Machine-learning estimates, not calculations

Formula, Theory, Remark, Result
cubic TaN(100)/CuAu(101), ML-r2SCAN+rVV10, -, work of separation per unit area 2.2 J/m²
LiZn(100)/Zr2Ni(101), ML-r2SCAN+rVV10, -, work of separation per unit area 2.2 J/m²
Fm-3m Al(110) on P-4m2 AlGaAs2(112) [zincblende (110)], ML-r2SCAN+rVV10, this method failed a lab check: work of separation, work of separation per unit area 1.1 J/m²
Rh2P(111)/Ca3SnO(110), ML-r2SCAN+rVV10, this method failed a lab check: work of separation, work of separation per unit area 1.7 J/m²
Pt2Ge(10-11)/Al(111), ML-r2SCAN+rVV10, -, work of separation per unit area 3.4 J/m²
CoGa3(001)/KN3(001), ML-r2SCAN+rVV10, this method failed a lab check: work of separation, work of separation per unit area 0.8 J/m²
Ga2Te5(100)/CaGeN2(110), ML-r2SCAN+rVV10, -, work of separation per unit area 0.6 J/m²
Na(110) on LaGaO3(010) (orthorhombic perovskite structure), ML-r2SCAN+rVV10, this method failed a lab check: a work of adhesion's change between two substrates, interface separation energy 2.3 J/m²